Estimates, from a fitted model

Table. ML-estimated static dielectric constant.
Mg0.95Fe0.05O: 10.7
LiGeN0.15B0.85O4: 6.5
Bi6C3Eu2O19Si: 29.9
TlVTe4O12: 23.6
Bi2.92La1.08Ti3O12: 188
Cl3CoNa: 6.1
Sm2Pb4O7: 22.4
Cd2Si: 22.8
Be0.07Zn0.93O: 8.3
Mn4O21Sb2Si4Sr4: 11.3
Pb0.68SeSn0.32: 305
O5PTlZr: 18.5
BaF3Na: 11.2
Sb2Se6Sn: 58
AgO2 (#139): 12.0
Mg0.1Ga1.9O3: 11.3
MoO6SeZn: 12.6
Bi2O4Tm: 31.0
Ge2Mg2NaO8Pr: 10.3
Ge2MgO7Zn2: 8.3
KMgO4V: 7.2
Ba2DyNb0.9Ta0.1Ce0.018O6.04: 40.3
Ba3MnNb2Te9: 23.5
Ba3O12TbV3: 11.4